Machine-learning estimates, not calculations

We ran estimated r2SCAN on Se_O with a neighbouring V_O [0] in ZnO in P63mc (wurtzite) and found that its migration barrier is 2.77 eV. When a B_Zr substitution next to Ca at a Hf site in HfZrO4 in Pc (an ordered alloy) is calculated with ML-estimated HSE06, the binding energy (positive if they attract) (B_Zr(-1) + Ca_Hf(0) → B_Zr–Ca_Hf(-1)) is 1.53 eV. We ran ML-estimated HSE06 on the nearest-neighbour configuration of Sn on the Mo sublattice and N on the S sublattice in bulk 2H-MoS2 (remark: shallow levels aren't counted) and found that its ε(-1/-2) measured down from the conduction band edge is 0.49 eV. When the nearest-neighbour pair of the Si monovacancy and the F interstitial in 3C-SiC is calculated with ML-predicted HSE06 (remark: shallow levels aren't counted), the 0/-1 thermodynamic level (from VBM) is 1.74 eV. When one Hf atom in place of a host C atom next to the H interstitial in diamond is calculated with ML-HSE06, the binding energy with pair and constituents neutral is 0.2 eV. We ran estimated HSE06 on a complex of a Br_Si substitution and a silicon atom at an interstitial site in diamond cubic Si in Fd-3m and found that its neutral binding energy is 3.11 eV. We ran ML-HSE06 on the K_i defect and a single Be atom replacing Ga side by side in β-Ga2O3 and found that its binding energy (positive if they attract) (Be_Ga(0) + K_i(+1) → Be_Ga–K_i(+1)) is 0.54 eV. When the first-neighbour pair formed by the Co interstitial and Y at a site normally held by Sc in cubic Sc2O3 in Ia-3 is calculated with estimated HSE06, the binding energy (positive if they attract) (Y_Sc(0) + Co_i(+3) → Y_Sc–Co_i(+3)) is 0.13 eV. When a Cu atom occupying a Si site beside an As atom occupying an O site in α-quartz SiO2 in P3221 is calculated with ML-predicted HSE06, the binding energy (positive if they attract) (between neutral defects) is 6.55 eV. When mobile interstitial S, q = -2 in SnO2 (rutile) is calculated with estimated r2SCAN, the migration barrier is 0.47 eV. We ran estimated HSE06 on the V_Zn-Cr_i complex in zinc-blende ZnS (remark: shallow levels aren't counted) and found that its 0/-1 level below the conduction band minimum is 1.16 eV. When In substituting for Al beside Ag replacing an Al atom in theta-Al2O3 is calculated with ML-estimated HSE06, the binding energy at E_F = the conduction band's bottom is 0.03 eV. We ran ML-predicted HSE06 on Na occupying one Al site next to Fe at an interstitial site in zinc-blende AlAs and found that its binding energy of the pair in charge state -1 is 1.11 eV. When substitutional Y on the Si site next to a single Br atom replacing Ge in zinc-blende SiGe in F-43m (an ordered alloy) is calculated with ML-HSE06, the binding energy of the pair in charge state +1 is 1.61 eV. When the Li_Ga-P_Ga pair in wurtzite GaN in P63mc is calculated with ML-predicted HSE06, the binding energy (positive if they attract) (Fermi level at mid-gap) is 2.12 eV. When selenium replacing a phosphorus atom paired with an extra, interstitial chromium atom in zinc-blende InP in F-43m is calculated with ML-estimated HSE06, the binding energy (positive if they attract) (Se_P(+1) + Cr_i(+1) → Se_P–Cr_i(+2)) is -0.33 eV.